- Ga<sub>0.0625</sub>In<sub>0.9375</sub>As/In<sub>0.5</sub>Al<sub>0.1875</sub>Ga<sub>0.3125</sub>As, strained to In<sub>0.75</sub>Al<sub>0.25</sub>As (001): ML-HSE06+SOC (remark: this method failed a lab check) conduction-band offset (In<sub>0.5</sub>Al<sub>0.1875</sub>Ga<sub>0.3125</sub>As minus In<sub>0.9375</sub>Ga<sub>0.0625</sub>As) 0.31 eV
- Si0.5Ge0.5/Si0.78125Ge0.21875 on Si0.25Ge0.75(001): ML-HSE06+SOC (remark: this method failed a lab check) conduction-band offset (Si<sub>0.78125</sub>Ge<sub>0.21875</sub> minus Si<sub>0.5</sub>Ge<sub>0.5</sub>) -0.27 eV
- GaAs<sub>0.5625</sub>P<sub>0.1875</sub>Sb<sub>0.25</sub>/GaAs, strained to InP (001): ML-HSE06+SOC (remark: this method failed a lab check) conduction-band offset (GaAs minus GaAs<sub>0.5625</sub>P<sub>0.1875</sub>Sb<sub>0.25</sub>) -0.13 eV
- In<sub>0.8125</sub>Ga<sub>0.1875</sub>As<sub>0.6875</sub>P<sub>0.3125</sub>/AlSb<sub>0.3125</sub>As<sub>0.6875</sub>, strained to AlP<sub>0.25</sub>Sb<sub>0.75</sub> (001): ML-HSE06+SOC (remark: this method failed a lab check) conduction-band offset (AlAs<sub>0.6875</sub>Sb<sub>0.3125</sub> minus In<sub>0.8125</sub>Ga<sub>0.1875</sub>As<sub>0.6875</sub>P<sub>0.3125</sub>) 0.77 eV